Surrogate-model predictions

Calculations on CuScO₂(101̄0) covered by Al(110) with ML-r²SCAN+rVV10 (remark: this method failed a lab check: work of separation) yield a W_sep of 1.08 J m⁻².